Estimates for ideal, clean interfaces

* Ti₉Se₂(010)/cubic TaN(100): ML-predicted r2SCAN+rVV10 separation work 2.4 J/m²
* YCuS₂(100)/ScAuSn(100): ML-predicted r2SCAN+rVV10 separation work 0.9 J/m²
* Ti₃InN(100)/Sr₂In₂O₅(100): ML-predicted r2SCAN+rVV10 (remark: this method failed a lab check: work of separation) separation work 4.9 J/m²
* YAg(110)/Cr₃C₂(001): ML-predicted r2SCAN+rVV10 separation work 3.1 J/m²
* AlF₃(0001)/Rb₂S(111): ML-predicted r2SCAN+rVV10 separation work 0.4 J/m²
* VB₂(101̄1)/InP(111)B: ML-predicted r2SCAN+rVV10 (remark: this method failed a lab check: work of separation) separation work 1.9 J/m²
* fcc Co(100)/V₈N(100): ML-predicted r2SCAN+rVV10 separation work 6 J/m²
* bcc W(100)/YH₂(111): ML-predicted r2SCAN+rVV10 separation work 3 J/m²
* Pm-3n Mo3Si(110) on Fm-3m Pt(110): ML-predicted r2SCAN+rVV10 separation work 6.3 J/m²
* SrIn₂O₄(001)/AuI(001): ML-predicted r2SCAN+rVV10 separation work 0.4 J/m²
* film of Be(0001) on ζ-Fe2N-type Mo₂C(111): ML-predicted r2SCAN+rVV10 (remark: this method has passed no lab check, and failed one on pairs that react) ideal work of separation (W_sep) 3.1 J/m²
* Al(111)/RbTbS₂(101̄4): ML-predicted r2SCAN+rVV10 (remark: this method failed a lab check: work of separation) separation work 0.6 J/m²
* Ni₃N(101̄1)/hexagonal NbN(101̄0): ML-predicted r2SCAN+rVV10 separation work 3.1 J/m²
* MgSb₂O₆(001)/BaSnO₃(100): ML-predicted r2SCAN+rVV10 separation work 1.7 J/m²
* BeS(110)/ScAlN₂(010) [wurtzite (10-10)]: ML-predicted r2SCAN+rVV10 separation work 2.8 J/m²
* P-3m1 Ti2O(01-11) on P-3m1 CaMg2N2(0001): ML-predicted r2SCAN+rVV10 (remark: this method failed a lab check: work of separation) separation work 1.2 J/m²
* Nb₅Te₄(110)/Ni₃N(101̄1): ML-predicted r2SCAN+rVV10 separation work 2.3 J/m²
* Pt(111)/Zr₂InN(0001): ML-predicted r2SCAN+rVV10 separation work 6 J/m²
* P63/mmc Re(10-10) on P212121 KAs(001): ML-predicted r2SCAN+rVV10 (remark: this method failed a lab check: work of separation) separation work 0.9 J/m²